Compound	Method	Energy per unit area to separate the interface into unrelaxed slabs [J/m2]
monolayer ZrNCl on Fe(110)	ML-r2SCAN+rVV10	0.44
Tl (0001)/MoSi2N4 monolayer junction	ML-r2SCAN+rVV10	0.33